Rough figures, taken from calculations and perturbed at random.

With approximate r²SCAN, the maximum saddle-point energy of jumps in which the solute moves for Ni-vacancy-assisted migration of Ni-site Ta in Ni (Fm-3m, #225, fcc) is 1.11 eV.
We consider Hf migration by the vacancy mechanism in ZrO2 (P21/c, monoclinic, on Zr's site, paired with a vacancy of Zr, charge -4), for which the approximate r²SCAN maximum saddle-point energy of jumps in which the solute moves is about 2.3 eV.
Here the maximum saddle-point energy of jumps in which the solute moves for Re migration by the vacancy mechanism in Ir (Fm-3m, fcc, on Ir's site, paired with a vacancy of Ir) is given by approximate r²SCAN as about 3.68 eV.
The entry for Co-vacancy-assisted migration of Co-site Cu in Co (P63/mmc, #194, hcp) records the approximate r²SCAN maximum saddle-point energy of jumps in which the solute moves as about 0.45 eV.
Approximate HSE predicts the maximum saddle-point energy of jumps in which the solute moves for In-vacancy-assisted migration of In-site Sn in In2O3 (Ia-3, #206, bixbyite, q = -2) to be about 2.6 eV.
Result for Ti-vacancy-assisted migration of Ti-site Zr in TiO2 (I41/amd, #141, anatase, q = -4) (remark: The r2SCAN search in 96 sites also met a path whose top is at only about 2.0 eV), approximate HSE level, maximum saddle-point energy of jumps in which the solute moves: about 3.05 eV.
The approximate r²SCAN data give the maximum saddle-point energy of jumps in which the solute moves for Hf-vacancy-assisted migration of Hf-site Ti in HfO2 (Pca21, #29, polar orthorhombic, q = -4) as about 2.32 eV.
With exchange and correlation described by approximate HSE, the maximum saddle-point energy of jumps in which the solute moves for Se-vacancy-assisted migration of Se-site Cl in WSe2 (P63/mmc, #194, bulk 2H, q = +1) is 2.69 eV.
For the maximum saddle-point energy of jumps in which the solute moves for La-vacancy-assisted migration of La-site Zr in La2O3 (P-3m1, #164, hexagonal, q = -2), the approximate r²SCAN value is 1.90 eV.
The approximate r²SCAN value of the maximum saddle-point energy of jumps in which the solute moves for F migration by the vacancy mechanism in LaAlO3 (R-3c, rhombohedral, on O's site, paired with a vacancy of O, charge +3) (remark: The guest and the vacancy have formal charges of one sign, so they may repel, and be kept together only by the definition) is 0.5 eV.
What does approximate r²SCAN give for the maximum saddle-point energy of jumps in which the solute moves of Si migration by the vacancy mechanism in HfO2 (Pca21, polar orthorhombic, on Hf's site, paired with a vacancy of Hf, charge -4)? 2.70 eV.
The maximum saddle-point energy of jumps in which the solute moves obtained with approximate r²SCAN for Cu-vacancy-assisted migration of Cu-site Al in Cu (Fm-3m, #225, fcc) is 0.8 eV.
Evaluating the maximum saddle-point energy of jumps in which the solute moves for O-vacancy-assisted migration of O-site N in SiO2 (P3221, #154, α-quartz, q = +1) (remark: r2SCAN's barrier changed by -0.33 eV from the smaller supercell to the larger, so it may not be converged in the cell's size; In r2SCAN a form with the empty site further from the guest, or the host further rearranged, lies up to 1.1 eV below the lowest compact form; The r2SCAN search in 72 sites also met a path whose top is at only about 3.4 eV) with approximate r²SCAN gives about 4.2 eV.
The approximate HSE prediction for the maximum saddle-point energy of jumps in which the solute moves of Hf migration by the vacancy mechanism in Ga2O3 (C2/m, β-phase, on Ga's site, paired with a vacancy of Ga, charge -2) (remark: r2SCAN's barrier changed by -0.35 eV from the smaller supercell to the larger, so it may not be converged in the cell's size) is about 2.9 eV.
For Ga-vacancy-assisted migration of Ga-site B in GaAs (F-43m, #216, zinc-blende, q = -3), the maximum saddle-point energy of jumps in which the solute moves at the approximate HSE level of theory is 2.29 eV.
For a system consisting of Sc-vacancy-assisted migration of Sc-site Zn in Sc2O3 (Ia-3, #206, bixbyite, q = -4) (remark: The guest and the vacancy have formal charges of one sign, so they may repel, and be kept together only by the definition), the approximate r²SCAN maximum saddle-point energy of jumps in which the solute moves is 1.74 eV.
